Calculated results with some random noise added

formula & symmetry & case & method & remark & thermodynamic charge transition level (+5/+4) from the valence band [eV] \\
\hline
monoclinic HfO2 & P21/c & nearest-neighbor pair of a Ta_Hf substitution and a C_O substitution & approximate HSE06 & the host may rearrange around C_O–Ta_Hf(+5); C_O–Ta_Hf(+5) may not be converged & 2.06 \\